Neural-network predictions

ML-HSE06+SOC run on InGaSb (50% In)–InAlSb (6.25% In) heterointerface on InP(001) (remark: this method failed a lab check) finished: electron barrier from the first layer into the second = 0.22 eV
ML-r²SCAN run on Sr6CaSiAs2N4 in P21/c, monoclinic, at T = 300 K finished: isotopically pure lattice thermal conductivity = 1.58 W/(m K)
ML-r²SCAN run on amorphous 44ZnO-26.2GeO2-25.1WO3-4.7Ga2O3 (mol%) (remark: a learned potential made the glass) finished: static dielectric constant = 10.5
ML-r2SCAN+rVV10 run on amorphous 80.2ZnO-9.9Ga2O3-9.9ZrO2 (mol%) (remark: a learned potential made the glass) finished: Young's modulus = 96 GPa
ML-r2SCAN+rVV10 run on BeSi7B55As7 in P1, triclinic finished: mean electron mass = 0.61 m_e
ML-r2SCAN+rVV10 with HSE06 band edges run on tetragonal BiOI(001) on a cubic ScN(100) substrate finished: valence offset (film less substrate) = -2.35 eV
ML-r2SCAN+rVV10 run on amorphous 27.4Al2O3-35.7MgO-36.9ZrO2 (mol%) (remark: a learned potential made the glass) finished: Young's modulus = 137 GPa
ML-r²SCAN run on InAs2OTe2 in P4/mmm finished: predicted band gap = 0.00 eV
ML-r²SCAN run on TaC on 6H-SiC(000-1) finished: interface energy = 1.69 J/m²
an ML model of a dielectric-dependent hybrid+SOC run on β-Al0.25In0.5Ga1.25O3–β-Ga2O3 heterointerface on β-Ga2O3(001) (remark: this method failed a lab check) finished: hole barrier from the first layer into the second = 0.18 eV
ML-r²SCAN run on strontium hydride iodide in P4/nmm, tetragonal finished: energy of formation = -1.38 eV/atom
ML-r²SCAN run on Pd3In2 in P-3m1, trigonal, Pd_In–In_Pd double antisite, charge: 0 finished: energy to exchange two nearby atoms = 1.49 eV
ML-r2SCAN+rVV10 with HSE06 band edges run on orthorhombic AlGaN2(010) [wurtzite (10-10)] covered by cubic RuAl(100), fit 3 (remark: this method failed a lab check) finished: electron barrier = 2.23 eV
ML-DD-r2SCANH run on caesium aluminate in Cm, monoclinic finished: predicted band gap = 7.49 eV
ML-r²SCAN run on Zr2AuO in Cmcm finished: predicted band gap = 0.00 eV
ML-r2SCAN and HSE06 run on Ba22Te19PdPtO7 in C2/m finished: electronic permittivity = 5.93
ML-r²SCAN run on indium in tantalum at 550 K finished: free energy of segregation to grain boundaries = -0.36 eV
ML-r2SCAN+rVV10 with HSE06 band edges run on tetragonal Si3Ge(210) [diamond structure (310)] covered by β-W(100) (remark: this method failed a lab check) finished: electron barrier = 0.41 eV
ML-r2SCAN+rVV10 with HSE06 band edges run on BaO-ended BaZrO3(001) (cubic perovskite type)–Ni(111) interface finished: electron barrier = 1.82 eV
ML-r²SCAN run on LaNiAlN in P4/nmm, tetragonal, Al_Ni–Ni_Al double antisite, charge: 0 finished: energy to exchange two nearby atoms = 1.72 eV
ML-r²SCAN run on TiIrNiAl in P3m1, trigonal finished: energy of formation = -0.82 eV/atom
ML-r²SCAN run on Zr4TaRu5 in P4/mmm, tetragonal finished: plasma frequency = 4.04 eV
ML-r2SCAN+rVV10 run on single-layer TiS3/NbC(100) interface finished: unrelaxed work of separation = 0.84 J/m²
ML-HSE06 run on MgHgZn2Se4 in I-42m, tetragonal, (110) surface plane, from the bulk band edges finished: ionization energy = 6.32 eV
ML-r2SCAN+D3 run on amorphous Si13Ge3Te84 (remark: a learned potential made the glass) finished: predicted gap without tail states = 1.01 eV
ML-r2SCAN+rVV10 run on In2Au2P2Se6 in R3, rhombohedral, (0001) surface plane, from the bulk band edges finished: ionization energy = 5.59 eV
ML-r2SCAN+rVV10 run on amorphous 71HfO2-21.5ZrO2-4.3Ta2O5-3.2La2O3 (mol%) (remark: a learned potential made the glass) finished: formation energy = -3.67 eV/atom
ML-HSE06+SOC run on AlAs/Al0.5625Ga0.4375P0.8125Sb0.1875 on GaAs(001) (remark: this method failed a lab check) finished: hole barrier from the first layer into the second = -0.32 eV
ML-r2SCAN+rVV10 with HSE06 band edges run on P3221 SiO2(10-10) on P212121 PbF2(100) finished: valence offset (film less substrate) = -1.66 eV
ML-r²SCAN run on Rb4SiO4 in C2/c, Si and Rb on each other's sites, charge: 0 finished: energy to exchange two nearby atoms = 5.33 eV
ML-r2SCAN+rVV10 with HSE06 band edges run on Nb2O5(100) (B-type pentoxide type)–Ga(010) interface finished: electron barrier = 0.27 eV
ML-r2SCAN+rVV10 with HSE06 band edges run on P-62m CaAgAs(0001) on P63/mmc MoSe2(0001) finished: valence offset (film less substrate) = 1.47 eV